Surrogate-model predictions

[ML-r2SCAN+rVV10] Pt₂Te₃(0001)/SrBiO₃(011) interface (remark: this method failed a lab check: work of separation): ideal work of separation = 0.3 J/m^2
[ML-r2SCAN+rVV10] P-3m1 PtTe2(0001) on P-3m1 Sc2C(0001): ideal work of separation = 2.1 J/m^2
[ML-r2SCAN+rVV10] MoB₂(011̄2)/Ag₃Sn(001) interface: ideal work of separation = 2.3 J/m^2
[ML-r2SCAN+rVV10] Ti(101̄0)/Ba₂TiO₄(001) interface (remark: this method failed a lab check: work of separation): ideal work of separation = 1.5 J/m^2